Surrogate-model predictions

Pt5Se4(001)/ZnSe2(110) stack by ML-r2SCAN+rVV10 (remark: this method failed a lab check: work of separation) -> work of separation 0.72 J/m²
FeRh(100)/IrO2(110) stack by ML-r2SCAN+rVV10 -> work of separation 4.52 J/m²
Zr5Al3C(10-10)/YGe3(010) stack by ML-r2SCAN+rVV10 -> work of separation 3.43 J/m²
Hf(10-11)/NiSi2(111) stack by ML-r2SCAN+rVV10 -> work of separation 3.63 J/m²
cubic GeTe(100)/tetragonal PbTiO3(210) stack by ML-r2SCAN+rVV10 -> work of separation 0.87 J/m²
NdAlO3(10-14)/cubic CdSe(110) stack by ML-r2SCAN+rVV10 -> work of separation 0.68 J/m²
WC(11-20)/HfIr3(111) stack by ML-r2SCAN+rVV10 -> work of separation 5.84 J/m²
I-43m Li3NbO4(100) on F-43m GaAs(100) by ML-r2SCAN+rVV10 -> work of separation 0.7 J/m²
Y(0001)–rutile-type OsO2(110) interface by ML-r2SCAN+rVV10 (remark: this method has passed no lab check, and failed one on pairs that react) -> work of separation 5.15 J/m²
PbS(100)/Ba3MgNb2O9(01-11) stack by ML-r2SCAN+rVV10 -> work of separation 1.31 J/m²
Rb2PtCl6(111)/PtS2(0001) stack by ML-r2SCAN+rVV10 -> work of separation 0.28 J/m²
P4/nmm InBi(001) on Fm-3m Pb(100) by ML-r2SCAN+rVV10 -> work of separation 0.65 J/m²
K3OI(100)/Ca3Ti2O7(100) stack by ML-r2SCAN+rVV10 -> work of separation 1.13 J/m²
MnPd(001)/Ni3Sn4(001) stack by ML-r2SCAN+rVV10 -> work of separation 3.49 J/m²
monoclinic MoO2(10-1)/LaRu2(110) stack by ML-r2SCAN+rVV10 -> work of separation 2.42 J/m²
NiSi2(110)/cubic GaN(110) stack by ML-r2SCAN+rVV10 (remark: this method failed a lab check: work of separation) -> work of separation 2.05 J/m²
TmAu(100)/V2AlC(0001) stack by ML-r2SCAN+rVV10 -> work of separation 3.62 J/m²
Fm-3m RbBr(110) on Pnma LaLuO3(100) by ML-r2SCAN+rVV10 -> work of separation 0.49 J/m²
V8N(100)/SnSb2Te4(0001) stack by ML-r2SCAN+rVV10 (remark: this method failed a lab check: work of separation) -> work of separation 2.47 J/m²
R-3c LaCuO3(01-12) on P21/c ZnAs2(100) by ML-r2SCAN+rVV10 (remark: this method failed a lab check: work of separation) -> work of separation 2.27 J/m²
ZnO(10-10)/RbSmSe2(10-11) stack by ML-r2SCAN+rVV10 -> work of separation 0.65 J/m²
PbClF(001)/CuSbS2(001) stack by ML-r2SCAN+rVV10 -> work of separation 0.25 J/m²
KNbO3(100)/CaGeN2(001) stack by ML-r2SCAN+rVV10 -> work of separation 1.15 J/m²
Y2C3(100)/Cu3VSe4(100) stack by ML-r2SCAN+rVV10 (remark: this method failed a lab check: work of separation) -> work of separation 1.88 J/m²